Estimates, from a fitted model

ML-estimated band gap [electron-volts]:
EuAg3Yb4O12: 2.23
TeS: 1.38
CoBaSeO: 1.27
La₃AsSe₅Cl₂: 2.15
GdCs₃Ge₃H₂O₁₀: 4.89
Cu₇MnSe₅I: 1.13
SrC₂Cl₂Se₂: 3.19
Ag₃KLa₂Te₅: 1.32
Ba4La3V2Bi3O20: 2.36
orthorhombic Na₂Ga₂GeSe₄.₅S₁.₅ (Fdd2): 2.73
Zn₃BaS₄: 3.43
Cd₂O₅S: 4.42
In₂ZnTe₁.₅₉Se₂.₄₁: 1.65
CuGa₀.₄₉In₀.₅₁Se₂: 1.28
Nd₀.₁La₀.₉HSeO₅: 5.11
Zr0.96Cu0.04O2: 4.43